Crystal, Functional, Remark, Interfacial work of separation [J m-2]
bilayer SrCl2O4, ML-r2SCAN+rVV10, this method failed a lab check, 0.32